Every entry in this file is a machine-learned estimate of what the listed functional would return, not a calculated or measured result. Some random noise has been added.

Surrogate r2SCAN meta-GGA segregation energy (energy change on moving the dopant from inside the semiconductor to its most stable interface site) for the H_i defect at the buried interface of a-Sc0.6La0.4O1.5-covered Si(001) (remark: an idealized interface; a learned potential made the glass): about -1.5 eV.
The segregation energy (final minus initial energy as the dopant leaves the semiconductor interior for the best interface site) that surrogate r2SCAN meta-GGA assigns to an interstitial H atom at the interface of Si(001) with an overlayer of HfN (remark: an idealized interface) is -1.34 eV.
Checked the surrogate r2SCAN meta-GGA segregation energy (dopant energy at the best interface site minus that inside the semiconductor) for Be substituting for Si at the boundary between Si(001) and a film of a-Sn0.6Zn0.4O1.6 (remark: an idealized interface; a learned potential made the glass) and got -1.2 eV.
Based on surrogate r2SCAN meta-GGA, the dopant segregation energy for interstitial Co in the interfacial region of TiGe2/Si(111) (remark: an idealized interface) is estimated at -1.9 eV.
